| Formula | Space group | System | Theory | Remark | Result |
|---|---|---|---|---|---|
| Na2ZrO3 | P-3m1 | - | ML-HSE06 | - | magnetization M 0.000 μ_B/atom |
| K3TlCl4O16 | C2, No. 5 | - | ML-r2SCAN | - | second-order elastic constant C66 8.3 GPa |
| SrZrMnAl11Ir2Rh3 | P-3m1, No. 164 | - | ML-r2SCAN | - | imaginary part of the interband dielectric function at 5 eV 8.06 |
| CoAl (110)/fluorite-structured CaF2 (110) stack | - | - | ML-r2SCAN+rVV10 | - | interfacial spacing d 2.24 Å |
| Y16Mg2Cr3Co9 | Pmn21, No. 31 | - | ML-r2SCAN | - | ΘD 264 K |
| SrEu2SiN | P4/mmm, No. 123 | - | ML-r2SCAN+rVV10 | - | magnetization M 2.134 μ_B/atom |
| Al7GaSi8O28 | P21, No. 4 | - | ML-r2SCAN | - | hole eff. mass (c direction) 7.0 m_e |
| SrBaIrO6 | P312, No. 149 | - | ML-r2SCAN | - | E_coh (SOC) 4.79 eV/atom |
| SrCoF4 | Ama2, No. 40 | - | ML-r2SCAN+U | - | mean-field estimate of the ordering temperature 55 K |
| CuZn2AlSe4 | I-42m, No. 121 | H on the Se site, under the most favorable growth conditions for the defect | ML-r2SCAN with HSE06 band edges | further charges may be stable | ΔEf(q = -1) with the Fermi energy at the VBM 3.43 eV |
| ThSnTe | I4/mmm, No. 139 | - | ML-r2SCAN+rVV10 | - | second-order elastic constant C11 131 GPa |
| ScNi2GeAs | P4/nmm, No. 129 | - | ML-r2SCAN | - | ρ 7.00 g/cm^3 |
| YCuGe3 | C2, No. 5 | - | ML-r2SCAN | - | spectral reflectance R(λ) at 633 nm 59.7 % |
| LiBa3Sb | P63/mmc, No. 194 | - | ML-r2SCAN+rVV10 | - | V/N 43.1 Å3/atom |
| Sr2RhGe | Amm2, No. 38 | - | ML-r2SCAN | - | imaginary part of the interband dielectric function at 1.5 eV 16.4 |
| Cu2SnTe3 | Cc, No. 9 | - | ML-r2SCAN+rVV10 | - | V/N 28.5 Å3/atom |